Values estimated by a neural network for possibly hypothetical materials:

ML-r²SCAN run on CuZnCa2Si2 (space group P4/mbm) finished: electrical resistivity at 300 K = 27.0 μΩ cm
ML-r²SCAN run on Ca2Ni4InSi3 (space group P-4m2) finished: elastic shear modulus = 44.8 GPa
ML-r²SCAN run on CaMoC2 (space group Pnma), (101) surface finished: work function = 2.39 eV
ML-r²SCAN with hybrid band edges run on Sc0.8Sn0.2O1.6/GaN (remark: a learned potential made the glass; this method failed a lab check) finished: electron injection barrier = 0.94 eV
ML-r²SCAN+U run on HfNi2O5 (space group Pbam) finished: predicted electronic band gap = 0.76 eV
ML-r²SCAN run on amorphous SiO2/HfO2 gate stack with 75% Zr–25% Nb oxide dipole layer (remark: a learned potential made the glass; this method failed a lab check; the HfO2 is largely crystalline) finished: Vt shift = -0.087 V
ML-r²SCAN+rVV10 run on amorphous TeO2–PbO–La2O3 (63.4 mol% TeO2, 29 mol% PbO, 7.5 mol% La2O3) (remark: a learned potential made the glass) finished: E_form = -1.53 eV atom⁻¹
ML-r²SCAN+rVV10 with HSE06 band edges run on AlSb (110) grown on TmN (100) (remark: 4f levels left out) finished: valence band offset of AlSb with respect to TmN = 0.81 eV
ML-r²SCAN+D3 run on amorphous Si10Se79Te11 (remark: a learned potential made the glass) finished: E_form = -0.05 eV atom⁻¹
ML-r²SCAN+rVV10 with HSE06 band edges run on P63/mmc LaSeF(0001) on I4mm Pb2ZrTiO6(110) [perovskite (100)] finished: valence band offset of LaSeF with respect to Pb2ZrTiO6 = 0.97 eV
ML-r²SCAN run on (001)-oriented LuBaHO2 surface (space group P2_12_12_1) finished: surface energy γ = 0.85 J m-2
an ML model of a dielectric-dependent hybrid + SOC run on β-Al1.25In0.5Ga0.25O3/β-Al0.75Ga1.25O3 on β-Al1.25In0.25Ga0.5O3(−201) (remark: this method failed a lab check) finished: valence band offset of β-Al1.25In0.5Ga0.25O3 with respect to β-Al0.75Ga1.25O3 = 0.27 eV
an ML model of a dielectric-dependent hybrid + SOC run on interface of KTaO3 with LaScO3 on KNbO3(001) (remark: this method failed a lab check) finished: conduction band offset of LaScO3 with respect to KTaO3 = 2.59 eV
ML-r²SCAN with HSE06 band edges run on YH2 on SiGe (110) (remark: this method failed a lab check) finished: n-type barrier height = 0.57 eV
ML-r²SCAN run on Mg2YP2 (space group P-1) finished: heat of formation = -1.07 eV atom⁻¹
ML-r²SCAN+rVV10 run on CeSrBr6 (space group C2/c) finished: me* = 48 m_0